Estimates for ideal, clean interfaces

Crystal & Theory & Remark & Work of separation per unit area [J/m2] \\
\hline
P42/nmc ZrO2(001) on top of P4/nmm PrSF(001) & ML-r²SCAN+rVV10 & - & 0.8 \\
P63/m Nb3Se4(10-10) on top of Pm-3m Ca3BiN(110) & ML-r²SCAN+rVV10 & this method failed a lab check: work of separation & 1 \\
P6/mmm LaCu2(10-11) on top of Pnma Ir2Si(100) & ML-r²SCAN+rVV10 & - & 3.5 \\
P6/mmm SrPd5(10-10) on top of P-3m1 SrZn2As2(10-11) & ML-r²SCAN+rVV10 & this method failed a lab check: work of separation & 2.2 \\